Machine-learning estimates, not calculations

1. 4H-silicon carbide, interstitial vanadium atom next to a C monovacancy: ML-predicted HSE06 pair binding energy (positive if bound) for EF at the CBM 3.57 eV